Estimates for ideal, clean interfaces

Calculations on the 4H-CdBr2(0001)/tetragonal Li2CN2(101) interface with ML-predicted r²SCAN+rVV10 yield an interface separation energy of 0.3 J/m2.
With ML-predicted r²SCAN+rVV10, we obtain for Fm-3m ThN(100) on I41/amd Sn(101) an interface separation energy of 1.7 J/m2.
With ML-predicted r²SCAN+rVV10, we obtain for the hexagonal ScB2(0001)/orthorhombic BaZnF4(010) interface (remark: this method failed a lab check: work of separation) an interface separation energy of 0.7 J/m2.
With ML-predicted r²SCAN+rVV10, we obtain for the tetragonal CuAu(101)/wurtz-stannite Cu2ZnSiS4(010) interface (remark: this method failed a lab check: work of separation) an interface separation energy of 0.9 J/m2.
With ML-predicted r²SCAN+rVV10, we obtain for the hexagonal Zr5Ge3(0001)/orthorhombic PdSi(101) interface an interface separation energy of 3.1 J/m2.
With ML-predicted r²SCAN+rVV10, we obtain for the CsCl-type NdHg(110)/body-centered tetragonal In(110) interface an interface separation energy of 1.5 J/m2.
Calculations on the MAX-phase Ti2AlN(0001)/tetragonal CdZnTe2(100) [zincblende (110)] interface with ML-predicted r²SCAN+rVV10 (remark: this method failed a lab check: work of separation) yield an interface separation energy of 2.3 J/m2.
With ML-predicted r²SCAN+rVV10, we obtain for α-silicon nitride-structured Si3N4(0001) covered by Pd(111) (remark: this method failed its lab check) a work of interfacial separation per unit area of 2 J/m2.
With ML-predicted r²SCAN+rVV10, we obtain for GaN(10−10) covered by Cr(110) (remark: this method failed its lab check) a work of interfacial separation per unit area of 3 J/m2.
Calculations on Fm-3m YH2(111) on P42/mnm ZnF2(101) with ML-predicted r²SCAN+rVV10 (remark: this method failed a lab check: work of separation) yield an interface separation energy of 1.4 J/m2.
Calculations on the cubic LuRh2(110)/fcc Rh(111) interface with ML-predicted r²SCAN+rVV10 yield an interface separation energy of 4 J/m2.
With ML-predicted r²SCAN+rVV10, we obtain for the monoclinic CuAl(10-1)/tetragonal WSi2(101) interface an interface separation energy of 2.9 J/m2.
Calculations on I4/m Ti5Se4(100) on Fm-3m HoS(100) with ML-predicted r²SCAN+rVV10 yield an interface separation energy of 0.7 J/m2.
Calculations on HfGeO4(112) covered by Cd(0001) with ML-predicted r²SCAN+rVV10 (remark: this method failed a lab check: a work of adhesion's change between two substrates) yield a work of interfacial separation per unit area of 0.9 J/m2.
Calculations on the hexagonal WN(10-10)/L12 Ni3Si(110) interface with ML-predicted r²SCAN+rVV10 yield an interface separation energy of 3.2 J/m2.
Calculations on Cmcm TaB(001) on Fm-3m YH2(110) with ML-predicted r²SCAN+rVV10 yield an interface separation energy of 2.4 J/m2.
With ML-predicted r²SCAN+rVV10, we obtain for BaF2(110) covered by Au(001) (remark: this method failed a lab check: a work of adhesion's change between two substrates) a work of interfacial separation per unit area of 0.4 J/m2.
With ML-predicted r²SCAN+rVV10, we obtain for the tetragonal Nb3B2(111)/hexagonal ZrNi3(10-10) interface an interface separation energy of 4.9 J/m2.
With ML-predicted r²SCAN+rVV10, we obtain for the hexagonal Mn5Ge3(10-10)/cubic MgPd(110) interface an interface separation energy of 2.3 J/m2.
Calculations on the rutile RuO2(101)/tetragonal InPS4(100) interface with ML-predicted r²SCAN+rVV10 (remark: this method failed a lab check: work of separation) yield an interface separation energy of 0.6 J/m2.
Calculations on P-31m Ta2N(11-2-1) on P-62m TaN(11-20) with ML-predicted r²SCAN+rVV10 yield an interface separation energy of 4.1 J/m2.
Calculations on Mo-terminated Mo2B(001) covered by Cu(111) with ML-predicted r²SCAN+rVV10 (remark: this method has passed no lab check, and failed one on pairs that react) yield a work of interfacial separation per unit area of 4 J/m2.
With ML-predicted r²SCAN+rVV10, we obtain for Cmcm CaTi2O4(001) on Fm-3m ScB12(110) an interface separation energy of 2.5 J/m2.
With ML-predicted r²SCAN+rVV10, we obtain for the tetragonal TiAl(001)/CsCl-type PrCd(111) interface an interface separation energy of 2.6 J/m2.
Calculations on the α-MoB(001)/cubic PtSn2(110) interface with ML-predicted r²SCAN+rVV10 yield an interface separation energy of 2.2 J/m2.
With ML-predicted r²SCAN+rVV10, we obtain for P6/mmm ThNi2(0001) on Pm-3m YbPd(111) an interface separation energy of 3.4 J/m2.
Calculations on the hexagonal Ti2GaC(0001)/bcc V(100) interface with ML-predicted r²SCAN+rVV10 yield an interface separation energy of 3.9 J/m2.
With ML-predicted r²SCAN+rVV10, we obtain for the cubic LaSn3(111)/4H-CdBr2(0001) [4H polytype] interface (remark: this method failed a lab check: work of separation) an interface separation energy of 0.4 J/m2.
Calculations on the hexagonal Co(10-11)/half-Heusler YNiSb(110) interface with ML-predicted r²SCAN+rVV10 (remark: this method failed a lab check: work of separation) yield an interface separation energy of 2.7 J/m2.
With ML-predicted r²SCAN+rVV10, we obtain for the tetragonal CuAu(101)/orthorhombic ThS2(100) interface (remark: this method failed a lab check: work of separation) an interface separation energy of 0.9 J/m2.
Calculations on the rutile IrO2(100)/cubic MgAu(111) interface with ML-predicted r²SCAN+rVV10 yield an interface separation energy of 2.7 J/m2.
With ML-predicted r²SCAN+rVV10, we obtain for the CsCl-type PrCd(110)/rhombohedral LaAlO3(10-14) interface (remark: this method failed a lab check: work of separation) an interface separation energy of 1.7 J/m2.